Output of a DFT surrogate (not simulated directly):

Task: estimate the ML-r2SCAN with HSE06 band edges result for Br on Se's site in ZnAl2Se4 (space group C2/m) (in the growth that favours it most) (remark: further charges may be stable).
Answer: formation energy with the Fermi level at midgap 0.08 eV

Task: estimate the ML-r2SCAN with HSE06 band edges result for an Y self-interstitial in YTi₂Bi₃O₁₀ (space group R-3c, rhombohedral) (under the most favorable growth conditions for the defect) (remark: further charges may be stable).
Answer: formation energy with the Fermi level at midgap 3.36 eV

Q: What does an ML model of the study of a defect (r2SCAN, against HSE06's band edges, with one trapped carrier's self-interaction removed) give for a Hf atom occupying a Zn lattice site in Zn₈In₇ScS₁₆Cl₈ (space group P2, monoclinic) (remark: further charges may be stable)?
A: The defect formation energy for a midgap Fermi level, minimized over the allowed atomic chemical potentials is 1.44 eV.

Q: What does an ML model of the study of a defect (r2SCAN, against HSE06's band edges, with one trapped carrier's self-interaction removed) give for interstitial H in Mg2SiO4 (space group Pbca) (remark: further charges may be stable)?
A: The defect formation energy for a midgap Fermi level, minimized over the allowed atomic chemical potentials is 1.44 eV.

Q: What does ML-r2SCAN+rVV10 with HSE06 band edges give for a N atom occupying a S lattice site in MoS₂ (moly disulfide) (space group P6₃/mmc, hexagonal) (under the most favorable growth conditions for the defect) (remark: further charges may be stable)?
A: The formation energy with the Fermi level at midgap is 1.12 eV.

Q: What does an ML model of the study of a defect (r2SCAN, against HSE06's band edges) give for an Ag atom occupying a Fe lattice site in Sr₂FeTeO₆ (space group P-1, triclinic) (remark: further charges may be stable)?
A: The defect formation energy for a midgap Fermi level, minimized over the allowed atomic chemical potentials is 0.80 eV.

Task: estimate the ML-r2SCAN with HSE06 band edges result for an I atom occupying an O lattice site in Cu₂P₂O₇ (copper(II) diphosphate) (space group Cmcm, orthorhombic) (under the most favorable growth conditions for the defect) (remark: further charges may be stable).
Answer: formation energy with the Fermi level at midgap 2.93 eV

Task: estimate the ML-r2SCAN with HSE06 band edges result for an O atom occupying a S lattice site in Bi₄Cu₄S₉ (space group Pnma, orthorhombic) (under the most favorable growth conditions for the defect) (remark: further charges may be stable).
Answer: formation energy with the Fermi level at midgap 0.70 eV